Neither calculated nor measured, every value below is a machine-learned model's estimate of what the named method would find. Some random noise has been added.

The short answer is that the estimated r2SCAN dopant segregation energy (positive if the dopant prefers the semiconductor interior to every interface site) for the VSi2/Si(110) interface with the Na_i defect (remark: an idealized interface) is -1.98 eV.
The short answer is that the estimated HSE06 neutral binding energy (referenced to the two isolated neutral defects, positive if pairing is favoured) for a defect pair in CdTe with one Be atom in place of a host Cd atom next to Bi occupying one Cd site is 0.0 eV.
Note on the Na_i defect attached to a vacancy whose nearest neighbours include four Ga in Ge: interstitial binding energy (relative to the existing neutral cluster and a distant neutral interstitial, positive if bound) with estimated HSE06 is 1.7 eV.
In the estimated r2SCAN description of an interface holding 8.9e14 S atoms per square centimetre between Nb(110) and TiAl-ended antiperovskite-type Ti3AlC(111) (remark: not checked against measurements), the relaxed work of adhesion is about 2.45 J/m².
In the case of a single vanadium atom replacing Si immediately neighbouring the Mo interstitial in silicon, the complex binding energy (sum of the two neutral formation energies minus that of the neutral pair) from estimated HSE06 is 1.9 eV.
With the estimated HSE06 functional, the sequential binding energy (energy with which the preformed neutral cluster holds one further neutral interstitial) for interstitial Hf attached to the vacancy-centred ZnV cluster in Ge works out to 3.0 eV.
This section concerns Au(001) on GeO2(100) (rutile structure) with 10.6 atoms of F per square nanometre between them (remark: not checked against measurements), whose relaxed work of separation (cost per unit area of detaching the film, with the impurity on the more favourable face) in estimated r2SCAN is about 0.29 J/m².
The entry for one F atom in an interstitial position at the interface between Nb3In (relaxed from COD 1538629) and Si(111) (remark: an idealized interface) records the estimated r2SCAN segregation energy as about -1.2 eV.
With exchange and correlation described by estimated r2SCAN, the bulk-to-interface transfer energy (dopant energy at the best interface site minus that in the semiconductor) for Mo8P5 on Ge(001) with Te on the Ge sublattice at the interface (remark: an idealized interface) is about -2.3 eV.
Next is the Ni(111)-on-ZnAl2O4(001) (spinel structure) interface carrying Ti at 1/2 monolayer coverage (remark: this method failed a lab check: a work of adhesion's change between two substrates), where estimated r2SCAN+rVV10 puts the work of separation (relaxed, with the impurity staying on whichever surface gives the lower energy) at about 2.2 J/m².
Estimated HSE06 | a complex of a single Zn atom replacing Cd and one Ni atom in an interstitial position at nearest-neighbour separation in zinc-blende CdTe (remark: all defects neutral) | defect-defect binding energy | 0.2 eV
Property: interfacial work of separation; system: MnP-type NiSi(011) covered first with a sheet density of 9.1e14 Cl atoms per cm² and then with Bi(0001) (remark: this method has passed no lab check, and failed one on pairs that react); estimated r2SCAN+rVV10 value: about 0.6 J/m².
Note that the estimated HSE06 neutral-state binding energy for a pair of adjacent defects in monolayer WS2 comprising an extra Hf atom on the monolayer and an adsorbed Hf atom is 2.8 eV.
Using estimated r2SCAN+rVV10, we find that the relaxed work of separation for the Ir(001)/Bi2O3(010) (bismite structure) interface with Cl at an areal density of 4.1 nm^-2 (remark: this method failed a lab check: a work of adhesion's change between two substrates) is 0.5 J/m².
Within the estimated HSE06 approximation, the neutral-state binding energy for one Ca atom in place of a host Ge atom directly beside a single Ca atom replacing Ge in SiGe (F-43m) takes the value about 1.70 eV.
